- Pt(111) on LaAlO3(11−20) (rhombohedral perovskite structure): ML-r²SCAN+rVV10 with HSE06 band edges n-type Schottky barrier 2.35 eV
- RhTh4Se3 (P21/m): ML-r²SCAN predicted energy gap 0.00 eV
- Al(001) bonded to bixbyite-type Sc2O3(110): ML-r²SCAN+rVV10 (remark: this method failed a lab check) work of separation 1.10 J m-2
- Al2SnTe3I8Br12 (20-1) (C2/c), from the bulk band edges: ML-HSE06 ionisation energy 6.78 eV
- interface between OsB2 and BAs(001): ML-r²SCAN with HSE06 band edges (remark: this method failed a lab check) n-type Schottky barrier 1.27 eV
- Al4S3 (Pnnm): ML-r²SCAN effective mass (holes) 0.46 m0
- Dy4Zn3Al3As9 (P-3m1): ML-r²SCAN average LTC at 300 K excluding isotope scattering, from r2SCAN Boltzmann transport calculations 4.2 W m-1 K-1
- Nb3Al on an a-ZrO2 substrate, interfacial oxygen 7 nm⁻²: ML-r²SCAN (remark: a learned potential made the glass) unrelaxed work of adhesion 2.86 J m-2
- Tb2OS2 (P42_12): ML-r²SCAN (remark: 4f levels left out) predicted energy gap 2.90 eV
- InAsO4 (P2/c), O vacancy: ML-HSE06 (remark: further charges may be stable) (+/0) charge transition level above the VBM 2.52 eV
- MnSnSe4 (10-1) (P2_1/c): ML-r²SCAN+U surface energy 0.26 J m-2
- Ni3OF5 (P21): ML-r²SCAN+U and HSE06 static k value 6.16
- AuIn2(111)/1L-antimonene: ML-r²SCAN+rVV10 with HSE06 band edges (remark: this method failed a lab check) n-type Schottky barrier 0.73 eV
- InGaAs (In content 31.25%)/InAsP (P content 31.25%) heterojunction, (001) orientation, at the in-plane lattice constant of In0.75Al0.25As: ML-HSE06+SOC (remark: this method failed a lab check) VBO (In0.3125Ga0.6875As − InAs0.6875P0.3125) 0.23 eV
- InGaAs (In content 56.25%)/In0.125Al0.75Ga0.125As0.125Sb0.875 heterojunction, (110) orientation, at the in-plane lattice constant of InAs: ML-HSE06+SOC (remark: this method failed a lab check) CBO (In0.125Al0.75Ga0.125As0.125Sb0.875 − In0.5625Ga0.4375As) 1.39 eV
- interface between Lu3Si5 and InAlP2(001): ML-r²SCAN interface energy per unit area -0.10 J m-2
- Ca3Ni8Ge4 (P42), (210) surface: ML-r²SCAN workfunction 3.65 eV
- amorphous TiO2-doped TeO2 (13 mol% TiO2): ML-HSE06 (remark: a learned potential made the glass) predicted E_g (with band tails) 3.29 eV
- a-Sc0.5Ti0.5O1.07N0.46 on top of GaN: ML-r²SCAN with hybrid band edges (remark: a learned potential made the glass; this method failed a lab check) conduction-band offset ΔE_c (Sc0.5Ti0.5O1.07N0.46 minus GaN) 0.47 eV
- In0.4375Ga0.5625As/AlAs0.0625P0.9375 on GaP(110): ML-HSE06+SOC (remark: this method failed a lab check) VBO (In0.4375Ga0.5625As − AlAs0.0625P0.9375) 1.47 eV
- NaMgSbAs (P2_12_12_1): ML-HSE06 predicted energy gap 1.21 eV
- Cu, dilute Y dopant: ML-r²SCAN enthalpy of solution from the pure element 1.07 eV
- Si6RhAl (R-3m): ML-r²SCAN shear modulus G 51 GPa
- Fe6SeO12 (R-3), point defect Va(Fe): ML-HSE06 (remark: further charges may be stable) (+/0) charge transition level above the VBM 0.96 eV
- KErTe2(0001) [R-3m] with a BeTe(110) [F-43m] overlayer: ML-r²SCAN+rVV10 with HSE06 band edges (remark: 4f levels left out) VBO (BeTe − KErTe2) -2.16 eV
- AlGaAs (Al content 18.75%)/InGaAs (In content 75%) heterojunction, (001) orientation, at the in-plane lattice constant of In0.25Ga0.75P: ML-HSE06+SOC (remark: this method failed a lab check) CBO (In0.75Ga0.25As − Al0.1875Ga0.8125As) -0.70 eV
- Cs2NpBr4F2 (C2/m): ML-r²SCAN+U effective mass (holes) 8.8 m0
- ZnTiO3 (R3c), Nb on Ti's site: an ML model of the study of a defect (r²SCAN, against HSE06's band edges) (remark: further charges may be stable) defect formation energy for a midgap Fermi level, minimized over the allowed atomic chemical potentials -0.28 eV
- GeTe2 (100) (I-43m): ML-r²SCAN+rVV10 ionisation energy 5.13 eV
- Fr3NaCr2O8 (P-3m1): ML-HSE06 predicted energy gap 4.59 eV
- GdRu3B2 (21-31) (P6/mmm): ML-r²SCAN surface energy 2.31 J m-2
- melilite-type Nd2Be2SiO7: ML-r²SCAN electronic part of the relative permittivity (ε_el) 3.49